Calculated results with some random noise added

Crystal  Space group  System  Theory  Result
4H-SiC  P63mc  Al on Si's site next to Sc on Si's site  approximate HSE06  transition level above valence band (-1/-2) 1.14 eV
monoclinic HfO₂  -  (Ta_Hf–Hᵢ) defect complex  approximate HSE06  binding energy (positive if they attract) (between neutral defects) 2.37 eV